{"formula": "cadmium sulfide (0001)–palladium ditelluride interface", "xc": "ML-r2SCAN", "interface energy per unit area [J/m2]": 0.57}
{"formula": "TiSi on BP(001)", "xc": "ML-r2SCAN", "interface energy per unit area [J/m2]": 1.31}
{"formula": "boron phosphide (110)–Y3Si5 interface", "xc": "ML-r2SCAN", "interface energy per unit area [J/m2]": 0.82}
{"formula": "AlGaAs2(110)–iridium monosilicide interface", "xc": "ML-r2SCAN", "interface energy per unit area [J/m2]": 1.29}
{"formula": "Ir on c-BN(001)", "xc": "ML-r2SCAN", "interface energy per unit area [J/m2]": 4.61}
{"formula": "YTe on InP(001)", "xc": "ML-r2SCAN", "interface energy per unit area [J/m2]": -0.36}
{"formula": "Ni3Sb on BeTe(001)", "xc": "ML-r2SCAN", "interface energy per unit area [J/m2]": 0.84}
{"formula": "gallium nitride (000-1)–Pd2As interface", "xc": "ML-r2SCAN", "interface energy per unit area [J/m2]": 1.46}
{"formula": "AlGaAs2(001)–barium interface", "xc": "ML-r2SCAN", "interface energy per unit area [J/m2]": -1.98}
{"formula": "PdSn4 on β-Ga2O3(001)", "xc": "ML-r2SCAN", "interface energy per unit area [J/m2]": 1.13}
{"formula": "gallium phosphide (110)–VIr interface", "xc": "ML-r2SCAN", "interface energy per unit area [J/m2]": 0.99}
{"formula": "6H-SiC(000-1)–Zr2Pd interface", "xc": "ML-r2SCAN", "interface energy per unit area [J/m2]": 0.98}
{"formula": "Ga2AsP(110)–barium monogermanide interface", "xc": "ML-r2SCAN", "interface energy per unit area [J/m2]": -0.10}
{"formula": "silicon(111)–TaPt2 interface", "xc": "ML-r2SCAN", "interface energy per unit area [J/m2]": 0.11}
{"formula": "Hf2Pd on AlP(001)", "xc": "ML-r2SCAN", "interface energy per unit area [J/m2]": 0.43}
{"formula": "RuAl on InAlAs2(001)", "xc": "ML-r2SCAN", "interface energy per unit area [J/m2]": 1.03}
{"formula": "N-terminated diamond(001)–VPd2 interface", "xc": "ML-r2SCAN", "interface energy per unit area [J/m2]": 2.98}
{"formula": "silicon(110)–Pd2Ga interface, with interfacial Te", "xc": "ML-r2SCAN", "interface energy per unit area [J/m2]": 0.56}
{"formula": "AuCu on c-BN(110)", "xc": "ML-r2SCAN", "interface energy per unit area [J/m2]": 3.81}
{"formula": "Ga2AsP(110)–Y3Ge5 interface", "xc": "ML-r2SCAN", "interface energy per unit area [J/m2]": -0.07}
{"formula": "zinc oxide (000-1)–AuGa2 interface", "xc": "ML-r2SCAN", "interface energy per unit area [J/m2]": 0.69}
{"formula": "aluminum nitride (000-1)–TiNi2Ga interface", "xc": "ML-r2SCAN", "interface energy per unit area [J/m2]": 2.00}
{"formula": "NiAl on AlAs(001)", "xc": "ML-r2SCAN", "interface energy per unit area [J/m2]": 1.41}
{"formula": "silicon(111)–Cu3Se2 interface", "xc": "ML-r2SCAN", "interface energy per unit area [J/m2]": 0.21}
{"formula": "HfSi2 on BP(001)", "xc": "ML-r2SCAN", "interface energy per unit area [J/m2]": 0.97}
{"formula": "β-Ga2O3(100)–ScZn12 interface", "xc": "ML-r2SCAN", "interface energy per unit area [J/m2]": -1.03}
{"formula": "aluminum nitride (10-10)–Sc5Si3 interface", "xc": "ML-r2SCAN", "interface energy per unit area [J/m2]": 1.51}
{"formula": "Ru2Si on ZnO(0001)", "xc": "ML-r2SCAN", "interface energy per unit area [J/m2]": 1.17}
{"formula": "SiGe(110)–LaZn5 interface", "xc": "ML-r2SCAN", "interface energy per unit area [J/m2]": 0.57}
{"formula": "LaS on BeTe(110)", "xc": "ML-r2SCAN", "interface energy per unit area [J/m2]": -0.07}
{"formula": "Ru2B3 on ZnSe(001)", "xc": "ML-r2SCAN", "interface energy per unit area [J/m2]": 1.52}
{"formula": "silicon(001)–TiNi2Ga interface, with interfacial C", "xc": "ML-r2SCAN", "interface energy per unit area [J/m2]": 0.67}